Surrogate-model predictions for possibly hypothetical materials (not calculations)

We ran ML-DFT (r2SCAN) on orthorhombic Sr11Au4Ir9 in Cmmm and found that its resistivity–mean free path product (ρλ) is 37.2 ×10⁻¹⁶ Ω m².
When tetragonal Zr2Ti4Si6Pd3 in I-4m2 is calculated with ML-DFT (r2SCAN), the resistivity–mean free path product (ρλ) is 29.3 ×10⁻¹⁶ Ω m².
When Sc3Al2Se6 in C2/m is calculated with ML-r²SCAN+rVV10, the resistivity–mean free path product (ρλ) is 29.9 ×10⁻¹⁶ Ω m².
We ran ML-DFT (r2SCAN) on Mg2Pt9Zn in P4/mmm and found that its resistivity–mean free path product (ρλ) is 8.1 ×10⁻¹⁶ Ω m².
We ran ML-DFT (r2SCAN) on tetragonal Mg4RhSi in I4/mcm and found that its resistivity–mean free path product (ρλ) is 14.7 ×10⁻¹⁶ Ω m².
We ran ML-DFT (r2SCAN) on tetragonal Hf4IrPt in P4/mmm and found that its resistivity–mean free path product (ρλ) is 13.0 ×10⁻¹⁶ Ω m².
We ran ML-DFT (r2SCAN) on monoclinic V3Sb7 in C2/m and found that its resistivity–mean free path product (ρλ) is 84 ×10⁻¹⁶ Ω m².
When orthorhombic Ba2MnSe2S2 in Pmm2 is calculated with ML-r²SCAN+rVV10, the resistivity–mean free path product (ρλ) is 67 ×10⁻¹⁶ Ω m².